Output of a DFT surrogate for real and hypothetical materials (not simulated directly).

- film of Al(001) on ZrN(110) (rock salt type): ML-r2SCAN+rVV10 separation between the metal and substrate slabs 2.1 angstrom
- orthorhombic BaCl₂(100) covered by cubic NaI(100): ML-r2SCAN+rVV10 dipole potential step across the interface -0.5 eV
- hexagonal HfCr₄₇C₄₈ (space group P6̄2m): ML-r2SCAN θ_Debye 934 K
- orthorhombic La₂SiO₄Te (space group Pbcm), 300 K: ML-r2SCAN median phonon mean free path for heat conduction 15 nm